Compound, Symmetry, System, Functional, Result
InI, Cmcm, (110) surface, ML-DFT (r2SCAN), surface energy γ 0.12 J m⁻²
CsNaHg2F6, P-1, -, ML-DFT (r2SCAN), shear modulus 11.0 GPa
C30H32N2, "P-1, triclinic", "(010) surface plane, from the bulk band edges", ML-hybrid DFT (HSE06), E_vac − E_VBM 5.15 eV
Ba1 Cu2 F12 In1 Rb1, "Pnma, orthorhombic", -, ML-DFT (r2SCAN), optical dielectric constant calculated with r2SCAN 2.94